Estimates for ideal, clean interfaces

cubic ZrO₂(111) deposited on rhombohedral AgScO₂(0001)
functional: estimated r2SCAN+rVV10
separation work: 0.95 J m-2

rhombohedral Bi(0001) deposited on orthorhombic BaI₂(001)
functional: estimated r2SCAN+rVV10
remark: this method failed a lab check: work of separation
separation work: 0.25 J m-2

Cmcm BaPd(111) on P-3m1 HfS2(0001)
functional: estimated r2SCAN+rVV10
remark: this method failed a lab check: work of separation
separation work: 1.04 J m-2

P-3m1 La2O3(0001) on R-3m KErS2(0001)
functional: estimated r2SCAN+rVV10
separation work: 0.28 J m-2

cubic CoSi(111) deposited on hexagonal Na₃Sb(0001)
functional: estimated r2SCAN+rVV10
remark: this method failed a lab check: work of separation
separation work: 1.23 J m-2

L12 NbRh₃(111) deposited on cubic Ir(110)
functional: estimated r2SCAN+rVV10
separation work: 5.13 J m-2

L12 ThRh₃(111) deposited on fcc Cu(111)
functional: estimated r2SCAN+rVV10
separation work: 3.34 J m-2

L12 VIr₃(100) deposited on hexagonal Ti₂GaC(0001)
functional: estimated r2SCAN+rVV10
separation work: 6.36 J m-2

Pm-3m YZn(110) on Pnma Pt2Ge3(201)
functional: estimated r2SCAN+rVV10
separation work: 2.77 J m-2

CrB-type TaB(010) deposited on cubic HoTe(100)
functional: estimated r2SCAN+rVV10
separation work: 2.57 J m-2

tetragonal TiAl(110) deposited on rhombohedral NiS(112̄0)
functional: estimated r2SCAN+rVV10
separation work: 3.12 J m-2

cubic PtAl(110) deposited on tetragonal TiAl₃(001)
functional: estimated r2SCAN+rVV10
separation work: 3.58 J m-2

P6/mmm NbAu2(11-20) on R32 Ni3S2(10-11)
functional: estimated r2SCAN+rVV10
separation work: 2.35 J m-2

tetragonal W₅Si₃(110) deposited on cubic LaCd(110)
functional: estimated r2SCAN+rVV10
separation work: 2.74 J m-2

cubic Ir(110) deposited on cubic LaPb₃(110)
functional: estimated r2SCAN+rVV10
separation work: 3.35 J m-2

cubic Ir(111) deposited on tetragonal Nb₅Te₄(110)
functional: estimated r2SCAN+rVV10
separation work: 2.47 J m-2